Crystal	Space group	Theory	Remark	Predicted band gap [eV]
PbSe<sub>4</sub>Tl<sub>2</sub>U	P2/m, no. 10	ML-DD-r²SCANH	-	1.32
Ga<sub>2</sub>OPr<sub>2</sub>Rb<sub>2</sub>S<sub>6</sub>	P-31m, no. 162	ML-hybrid DFT (HSE06)	4f levels left out	3.02